Properties predicted by machine learning for known or invented materials (not calculations)

[ML-r²SCAN] tetragonal Co5MgHf4 (113) in P4/mmm: workfunction = 3.9 eV